Mo3Sn8La2O26 [P-42_1m] was studied in ML-DFT (r2SCAN), where its effective hole mass equals 11.7 m0. Within ML-r2SCAN+rVV10, a two-layer LaCl3 slab (remark: this method failed a lab check) is found to have a separation energy per unit area of 0.312 J m-2. The (001) surface of ThPdSiO [P4/nmm] was studied in ML-RPBE, where its DFT-RPBE adsorption energy E_ads of H equals -0.29 eV. Within ML-DFT (r2SCAN), the MgLi6O4 (100) surface [P4_2/nmc] is found to have an ionization potential of 4.11 eV. Within ML-r2SCAN+rVV10, amorphous Si49B42Al9 oxynitride with 58% N (remark: a learned potential made the glass) is found to have a mass density ρ_m of 2.49 g cm⁻³. Within ML-r2SCAN with HSE06's shift, amorphous Sb70S18Ba12 (remark: a learned potential made the glass; this method failed a lab check) is found to have a predicted Tauc gap of 0.55 eV. Within ML-hybrid DFT (HSE06), C16H10Br2F4Sb2 [P-1] is found to have a predicted VBM–CBM gap of 3.26 eV. AlPd6Br2 [I4mm] was studied in ML-DFT (r2SCAN), where its ω_p equals 2.54 eV.